Estimated by a model fitted to DFT

At the ML-estimated HSE06 level, a complex of an aluminum-for-hafnium substitution and a lithium-for-hafnium substitution in baddeleyite-type HfO2 (remark: shallow levels aren't counted) shows a transition level ε(-/2-) measured from the VBM of 1.32 eV.